README: all listed values are machine-learned estimates of what the stated method would give and should not be cited as calculations or measurements. Some random noise has been added.

The ML-estimated HSE06 prediction for the binding energy (separated minus paired, all defects neutral) of Ag substituting for W next to an extra Pt atom on the monolayer in monolayer WSe2 is 2.38 eV.
The ML-estimated HSE06 value of the neutral-pair binding energy for a defect pair in α-Al2O3 with Br at a site normally held by O next to a single Sb atom replacing O is 3.7 eV.
The predicted neutral binding energy (referenced to the two isolated neutral defects, positive if pairing is favoured) for an extra Co atom between lattice sites directly beside Na at an interstitial site in GaP (F-43m), using ML-estimated HSE06, is 0.9 eV.
According to ML-estimated HSE06, the defect-pair binding energy (all species neutral, positive for attraction) for the Zr interstitial and interstitial Ru in adjacent positions in the wurtzite ZnO lattice equals about 1.2 eV.
The neutral-pair binding energy that ML-estimated HSE06 assigns to the nearest-neighbour pair of Ni at an interstitial site and Hf occupying one Al site in AlN is 0.82 eV.
Here the defect-defect binding energy for substitutional Mn on the Ca site with substitutional Sb on the F site as its nearest neighbour in fluorite CaF2 (remark: all defects neutral) is given by ML-estimated HSE06 as about 7.8 eV.
As for the nearest-neighbour pair of the W vacancy and the Ni-on-W substitution in monolayer WSe2, the pair binding strength (energy by which the neutral pair lies below its separate neutral constituents) with ML-estimated HSE06 comes out at 0.6 eV.
We consider the first-neighbour pair formed by an interstitial Cl atom and interstitial Zr in In0.5Ga0.5As, with In and Ga in alternate (001) planes (the real alloy is mostly random), for which the ML-estimated HSE06 binding energy (neutral pair relative to its separate neutral parts, positive if bound) is about 0.5 eV.
For a system consisting of H substituting for O as a nearest neighbour of substitutional Se on the O site in HfO2 (Pca21), the ML-estimated HSE06 binding energy (neutral pair relative to its separate neutral parts, positive if bound) is 0.37 eV.
If ML-estimated HSE06 is used for the 1NN complex of the N-on-Te substitution with Cd occupying one Zn site in ZnTe (F-43m), the resulting complex binding energy (sum of the two neutral formation energies minus that of the neutral pair) is 0.8 eV.
Using ML-estimated HSE06, we find that the binding energy (neutral pair relative to its separate neutral parts, positive if bound) for Ga at a site normally held by Al and interstitial N side by side in α-Al2O3 is about 0.8 eV.
In ML-estimated HSE06, the association energy (energy released on pairing, with all species neutral) associated with substitutional Mo on the Cu site and the Cl_i defect in adjacent positions in the cuprite Cu2O lattice is about 2.4 eV.
Question: For N at an interstitial site and Ta occupying one Ga site side by side in wurtzite GaN, what is the pair binding strength (energy by which the neutral pair lies below its separate neutral constituents) in ML-estimated HSE06? Answer: 3.03 eV.
ML-estimated HSE06 predicts the pair binding energy for a pair of adjacent defects in InGaAs2 (P-4m2) comprising the P_As substitutional defect and the Ag-on-Ga substitution (remark: all defects neutral) to be 0.2 eV.
Using ML-estimated HSE06, we find that the pairing energy (isolated neutral defects minus neutral pair, positive if bound) for the H-on-N substitution immediately neighbouring Pt at a site normally held by Ga in GaN is 2.9 eV.
The binding energy (energy released when two neutral defects form a neutral pair) that ML-estimated HSE06 assigns to the Na_Zr substitutional defect immediately neighbouring Ga occupying one Zr site in ZrO2 (P21/c) is about -0.62 eV.
Within the ML-estimated HSE06 approximation, the complex binding energy (sum of the two neutral formation energies minus that of the neutral pair) for the 1NN complex of Si at a site normally held by O with one Ta atom in an interstitial position in CeO2 takes the value 0.4 eV.
